cubic yttrium palladium bismuthide (F-43m, no. 216) by ML-r2SCAN => static k value 21.5